compound	space group	theory	result
rhombohedral Lu4Mo5Re3	R-3m	ML-r2SCAN	bulk modulus under hydrostatic loading 191 GPa
orthorhombic YCo2P2	Fddd	ML-r2SCAN	cohesive energy per atom 5.08 eV/atom
BaPdF4	Cmc21	ML-r2SCAN	hole Fröhlich parameter αh 12.6
monoclinic C4H8FeN2O6	P21/c	ML-r²SCAN+rVV10	phonon free energy at 50 K 190.9 meV atom⁻¹